Surrogate-model predictions

[ML-estimated r2SCAN+rVV10] Ru(0001)/PtSi(111) (remark: this method has passed no lab check, and failed one on pairs that react): ideal work of separation (W_sep) = 3.81 J m-2
[ML-estimated r2SCAN+rVV10] monoclinic Ta₂O₅(100) covered by orthorhombic TaB(111) (remark: this method failed a lab check: work of separation): separation work = 2.11 J m-2